Surrogate-model predictions

| Crystal | Space group | System | Functional | Remark | Result |
|---|---|---|---|---|---|
| MgO | Fm-3m | vacancy of O next to interstitial Mn | ML-predicted HSE06 | shallow levels aren't counted | transition level above valence band (+6/+5) 0.12 eV |
| zinc-blende SiGe | F-43m | P on Ge's site next to interstitial Cr, an ordered alloy | surrogate HSE06 | shallow levels aren't counted | transition level above valence band (+2/+1) 0.33 eV |
| monoclinic HfO2 | P21/c | interstitial Li next to interstitial vanadium (V, which isn't a vacancy) | surrogate HSE06 | shallow levels aren't counted | transition level above valence band (0/-1) 5.29 eV |
| InP | - | niobium substituting for indium complexed with carbon substituting for indium | ML-predicted HSE06 | shallow levels aren't counted | transition level above valence band (+3/+2) 0.5 eV |
| α-Al₂O₃ | - | carbon in an interstitial position complexed with lanthanum substituting for aluminum | ML-predicted HSE06 | shallow levels aren't counted | transition level above valence band (-1/-2) 5.58 eV |
| 4H-SiC | P63mc | interstitial H next to interstitial Ni | estimated HSE06 | shallow levels aren't counted | transition level above valence band (+1/-1) 1.92 eV |
| Si | - | chlorine in an interstitial position complexed with substitutional palladium | ML-estimated HSE06 | shallow levels aren't counted | transition level above valence band (+1/0) 0.58 eV |
| 2H-WS₂ | - | lithium in an interstitial position complexed with a tungsten monovacancy | ML-estimated HSE06 | shallow levels aren't counted | transition level above valence band (-1/-2) 0.78 eV |
| tetragonal TiSrO₃ | - | hydrogen in an interstitial position complexed with carbon substituting for strontium | ML-estimated HSE06 | shallow levels aren't counted | transition level above valence band (+1/-1) 3.02 eV |
| ZrHfO₄ | Pc | copper substituting for hafnium complexed with aluminum substituting for hafnium, ordered alloy phase | ML-HSE06 | shallow levels aren't counted | transition level above valence band (-3/-4) 3.08 eV |
| β-Ga₂O₃ | - | tantalum substituting for gallium complexed with bromine substituting for oxygen | estimated HSE06 | shallow levels aren't counted | transition level above valence band (+2/+1) 3.2 eV |
| α-quartz SiO₂ | - | oxygen monovacancy complexed with strontium substituting for silicon | ML-HSE06 | shallow levels aren't counted | transition level above valence band (+2/+1) 0.97 eV |
| monoclinic ZrO2 | P21/c | F on O's site next to Re on Zr's site | ML-HSE06 | shallow levels aren't counted | transition level above valence band (0/-1) 4.55 eV |
| zinc-blende GaAs | F-43m | Ga on As's site next to P on As's site | ML-estimated HSE06 | shallow levels aren't counted | transition level above valence band (0/-1) 0.53 eV |
| AlN | - | aluminum self-interstitial complexed with yttrium substituting for aluminum | estimated HSE06 | shallow levels aren't counted | transition level above valence band (+2/+1) 3.66 eV |
| 2H-WSe₂ | - | silicon substituting for selenium complexed with gallium substituting for tungsten | surrogate HSE06 | shallow levels aren't counted | transition level above valence band (-2/-3) 1.12 eV |
| rutile SnO₂ | - | oxygen self-interstitial complexed with scandium substituting for tin | ML-HSE06 | shallow levels aren't counted | transition level above valence band (0/-1) 1.61 eV |
| cubic BN | - | lithium in an interstitial position complexed with potassium in an interstitial position | surrogate HSE06 | shallow levels aren't counted | transition level above valence band (+2/0) 4.43 eV |
| rhombohedral LaAlO3 | R-3c | Be on Al's site next to Li on Al's site | estimated HSE06 | shallow levels aren't counted | transition level above valence band (0/-1) 0.92 eV |
| anatase TiO2 | I41/amd | Te on O's site next to interstitial Fe | ML-HSE06 | shallow levels aren't counted | transition level above valence band (+4/+2) 1.82 eV |
| diamond-cubic Ge | Fd-3m | Sn on Ge's site next to interstitial F | ML-HSE06 | shallow levels aren't counted | transition level above valence band (+1/-1) 0.12 eV |
| Cu₂O | Pn3̄m | nickel in an interstitial position complexed with chlorine substituting for oxygen | estimated HSE06 | shallow levels aren't counted | transition level above valence band (+1/0) 1.13 eV |
| β-Si₃N₄ | P6₃/m | zirconium substituting for silicon complexed with tantalum substituting for silicon | ML-HSE06 | shallow levels aren't counted | transition level above valence band (+1/0) 3.36 eV |
| cubic Sc₂O₃ | Ia3̄ | silicon substituting for oxygen complexed with cadmium substituting for scandium | estimated HSE06 | shallow levels aren't counted | transition level above valence band (-1/-2) 3.98 eV |